La₃NiGe₃ in No. 62
functional: ML-DFT (r2SCAN)
spin polarization ratio at the Fermi energy (absolute value): 5 %